Output of a DFT surrogate for possibly hypothetical materials (not calculations):

ML-HSE gives Ca2GaAs2 (C2/m) a predicted energy band gap of 0.29 eV.
ML-HSE gives LaMgCu2As2 (P-3m1) a predicted energy band gap of 0.00 eV.